{"compound": "Ra2ThTeAs2O12", "space_group": "P21/m", "method": "ML-r2SCAN meta-GGA", "high-frequency dielectric constant": 3.44}
{"compound": "lutetium aluminum oxide Lu3AlO6", "space_group": "No. 148", "method": "ML-HSE06 hybrid DFT", "high-frequency dielectric constant": 3.54}